Estimated by a model fitted to DFT

monoclinic ZrO2, vacancy on the Zr sublattice paired with an extra Cu atom between lattice sites at nearest-neighbour distance by ML-HSE06 -> binding energy (positive if they attract) (v_Zr(-1) + Cu_i(+2) → v_Zr–Cu_i(+1)) 2.57 eV
HfO2 [Pca21], nearest-neighbor pair of Mn at a Hf site and Lu in place of one Hf atom by ML-HSE06 -> binding energy (attraction positive) for Lu_Hf(-1) + Mn_Hf(0) → Lu_Hf–Mn_Hf(-1) 0.08 eV
zinc-blende GaAs [F-43m], O on As's site next to interstitial Cl by ML-predicted HSE06 -> binding energy with pair and constituents neutral 2.08 eV
zircon, ZrSiO4, B on Zr's site next to Cu on Si's site by ML-estimated HSE06 -> energy lowering upon pairing, B_Zr(0) + Cu_Si(0) → B_Zr–Cu_Si(0) 1.54 eV
zinc-blende SiGe [F-43m], N_Ge-Li_i pair, an ordered alloy by estimated HSE06 -> pair binding energy (N_Ge(0) + Li_i(+1) → N_Ge–Li_i(+1)) 0.3 eV
wurtzite GaN [P63mc], Ge on the Ga site next to a Sb_Ga substitution by ML-predicted HSE06 -> E_B (neutral) -0.43 eV
diamond cubic Si [Fd-3m], cobalt atom at an interstitial site paired with a copper atom at an interstitial site by ML-estimated HSE06 -> binding energy for E_F pinned at the valence band's top -0.18 eV
cubic Sc2O3, one S atom in place of a host O atom next to In at a site normally held by Sc by surrogate HSE06 -> energy gain upon In_Sc(0) + S_O(0) → In_Sc–S_O(0) 0.44 eV
α-quartz SiO2 [P3221], vacancy of O next to interstitial vanadium (V, which isn't a vacancy) by ML-HSE06 -> binding energy (positive if they attract) (v_O(0) + vanadium_i(-1) → v_O–vanadium_i(-1)) 1.31 eV
diamond-cubic germanium [Fd-3m, cubic], defect pair of Au at a substitutional site and vanadium at a substitutional site by ML-DFT-HSE06 -> pairing energy (neutral pair from neutral constituents, energy released on pairing) 1.42 eV
litharge-type SnO, Cl on O's site next to Y on Sn's site by ML-HSE06 -> energy gain upon Cl_O(+1) + Y_Sn(+1) → Cl_O–Y_Sn(+2) -0.28 eV
wurtzite AlN [P63mc], Ge in place of one Al atom paired with Sb on the Al site by ML-predicted HSE06 -> pair binding energy at total charge +1 0.17 eV
2H-MoS2 [P63/mmc], 1NN complex of Ta substituting for Mo with one Mg atom in place of a host Mo atom by surrogate HSE06 -> binding energy of the pair in charge state -2 -0.27 eV
monoclinic Ga2O3, Al atom occupying a Ga lattice site neighboring a vanadium interstitial by ML-estimated HSE06 -> complex binding energy for Al_Ga^0 + vanadium_i^3+ ⇌ (Al_Ga-vanadium_i)^3+ (positive if bound) 0.02 eV
c-In2O3, W substituting for In in the first coordination shell of Be substituting for In by ML-HSE06 -> complex binding energy with E_F at the conduction band's bottom 1.45 eV
beta-Si3N4, nearest-neighbour pair of the Na-on-Si substitution and the Mg-on-Si substitution by ML-predicted HSE06 -> charge-conserving binding energy for Mg_Si(-2) + Na_Si(-1) → Mg_Si–Na_Si(-3) -0.3 eV